Neural-network predictions for materials that may not exist:

ML-r²SCAN+rVV10 run on cubic Er₄Si₃ (I4̄3d) (remark: probably metallic, and in good metals electrons carry most of the heat) finished: minimum lattice thermal conductivity = 0.647 W/m-K
ML-DFT-r2SCAN run on tetragonal W₄Pt₂Mo₅Pr (I4/m) (remark: probably metallic, and in good metals electrons carry most of the heat) finished: minimum lattice thermal conductivity = 0.87 W/m-K